Hg$_3$GeS$_2$F$_6$ in Amm2, #38; ML-r²SCAN+rVV10; electron mass (along c) 0.51 m_e